Predictions of a model fitted to DFT for real and hypothetical materials (not simulated directly):

ML-r2SCAN+rVV10 run on Sr12Rh5Pt in C2/m finished: plasma frequency along the direction where it is highest = 2.4 eV
ML-r2SCAN run on Sc4SnIn3 in P6_3/mmc, no. 194 finished: plasma frequency along the direction where it is highest = 3.3 eV